Surrogate-model predictions for known or invented materials (not simulated directly):

Q: What does ML-r2SCAN+rVV10 with HSE06 band edges give for an In (101) coating on Mg-terminated KMgF₃ (001)?
A: The electron barrier is 4.23 eV.

Task: estimate the ML-DFT (r2SCAN) result for the Ba₂LaO₃ (112) surface in No. 71.
Answer: work function 2.54 eV

Task: estimate the ML-r2SCAN+rVV10 result for the Li₂CaI₄ (010) surface in No. 12.
Answer: ionization potential 6.66 eV

Task: estimate the ML-r2SCAN+rVV10 result for Hf₀.₄₅Si₀.₃₆La₀.₁₉OxNy glass (N/(N+O) = 0.43) (remark: a learned potential made the glass).
Answer: Young's modulus 126 GPa